Estimates, from a fitted model

Sample: LaCoGe<sub>2.85</sub>P<sub>0.15</sub> (I4mm, tetragonal). Known ML-estimated lattice constant c: 10.60 Angstrom.
Sample: AlTe<sub>2</sub>Tl (I4/mcm, tetragonal). Known ML-estimated lattice constant c: 5.53 Angstrom.